Task: estimate the ML-r²SCAN result for ordered MgSn$_{0.5}$Si$_{0.5}$ (P-4, #81).
Answer: incompressibility 50.5 GPa

Q: What does ML-r²SCAN give for a neutral vacancy on the rhodium sublattice in Al$_{4}$IrRhLa$_{2}$ (Amm2, #38) (rhodium chemical potential at its upper limit)?
A: The E$_{form}$ is 2.84 eV.